Mo2 Na3 O21 P3 Ti3 [#33] was studied in ML-DFT-HSE06, where its predicted band gap equals 4.15 eV.
Cu3 O12 Pu1 Ra3 S1 [#9] was studied in ML-GW (G₀W₀@r2SCAN), where its predicted band gap equals 1.79 eV.
Within ML-DFT-HSE06, H6Au3C3N2 [P-1] is found to have a predicted band gap of 1.50 eV.
Al2 Ir2 O12 Sr3 [#224] was studied in ML-DFT-HSE06, where its predicted band gap equals 1.10 eV.
Co1 Cu15 La16 Sb32 [#121] was studied in ML-DFT-HSE06, where its predicted band gap equals 0.00 eV.
Within ML-G0W0 with spin-orbit coupling, As1 Nb1 O5 [#160] is found to have a predicted band gap of 5.38 eV.
Ag3 O4 Ta1 [#31] was studied in an ML model of an optimally tuned hybrid with spin-orbit coupling, where its predicted band gap equals 2.60 eV.
Within ML-DFT-HSE06, Ru1 Sn1 Y2 [#123] is found to have a predicted band gap of 0.00 eV.
Gd2 I2 O7 Ta2 [#198] was studied in ML-DFT-HSE06, where its predicted band gap equals 3.55 eV.
Within ML-DFT-HSE06, Bi1 Cl4 Cs1 [#12] is found to have a predicted band gap of 4.27 eV.
Within ML-DFT-HSE06, Ba1 Sc2 Se4 [#59] is found to have a predicted band gap of 1.99 eV.
Within ML-DFT-HSE06, Cs8 Li2 O1 Sc2 Se7 [#1] is found to have a predicted band gap of 3.36 eV.